A machine-learned model estimated all of the following values to approximate the stated functional; they are not calculations or measurements. Some random noise has been added.

For the first-neighbour pair formed by a vacancy on the Hf sublattice and Ag on the Zr sublattice in Hf0.5Zr0.5O2 in hafnia's polar orthorhombic form, with Hf and Zr in alternate (001) planes (remark: all defects neutral), the defect-defect binding energy expected from surrogate HSE06 is 0.88 eV.
This section concerns substitutional Mg on the In site immediately neighbouring an extra S atom between lattice sites in InP (F-43m), whose binding energy (separated minus paired, all defects neutral) in surrogate HSE06 is 0.5 eV.
Here the binding energy (drop in energy from two distant neutral defects to one neutral pair) for Ge (Fd-3m) with substitutional C on the Ge site sitting right next to Ru on the Ge sublattice is given by surrogate HSE06 as about 0.42 eV.
In surrogate r2SCAN, the minimum segregation energy (interface minus semiconductor interior, at the most favourable site) associated with Se substituting for Ge placed at the Pt2Ge-on-Ge(001) interface (remark: an idealized interface) is -1.53 eV.
Surrogate r2SCAN+rVV10 relaxed separation energy per unit area for Co(0001) bonded to wolframite-type MgWO4(010) with Cl at a coverage of 0.38 ML in between (remark: this method failed a lab check: a work of adhesion's change between two substrates): about 0.3 J/m².
The predicted segregation energy per dopant atom for the Te-on-Si substitution at the CuSe2/Si(001) interface (remark: an idealized interface), using surrogate r2SCAN, is -0.9 eV.
The value we adopt for the surrogate r2SCAN+rVV10 relaxed separation energy per unit area of TiAl(101)/HfO2(-111) (baddeleyite structure) with N at 7.6 atoms per nm² between film and substrate (remark: this method failed a lab check: a work of adhesion's change between two substrates) is 1.7 J/m².
For the binding energy (separated minus paired, all defects neutral) for substitutional Sc on the Si site and a single As atom replacing Ge side by side in SiGe (F-43m), the surrogate HSE06 value is 1.7 eV.
